Surrogate-model predictions

Co2AlSi2(0001) deposited on ZrSiO4(100) by surrogate r2SCAN+rVV10 (remark: this method failed a lab check: work of separation) → work of separation W_sep 0.8 J/m^2
Ta2GaC(0001) deposited on Ga2Te5(101) by surrogate r2SCAN+rVV10 (remark: this method failed a lab check: work of separation) → work of separation W_sep 3 J/m^2
TaSb2(20-1) deposited on Mo(110) by surrogate r2SCAN+rVV10 → work of separation W_sep 2.9 J/m^2
La(111) on Sc-ended ScB2(0001) (aluminium diboride structure) by surrogate r2SCAN+rVV10 (remark: this method has passed no lab check, and failed one on pairs that react) → work of separation W_sep 2.1 J/m^2
IrO2(100) deposited on YbIn(110) by surrogate r2SCAN+rVV10 → work of separation W_sep 3.7 J/m^2
Pna21 BeSiN2(100) on P212121 BaSiO3(001) by surrogate r2SCAN+rVV10 → work of separation W_sep 2.6 J/m^2
ZrMo2(100) deposited on Pt2Si3(10-10) by surrogate r2SCAN+rVV10 → work of separation W_sep 4.3 J/m^2
FeB-type TiB(101)/Tl(0001) interface by surrogate r2SCAN+rVV10 (remark: this method has passed no lab check, and failed one on pairs that react) → work of separation W_sep 1.8 J/m^2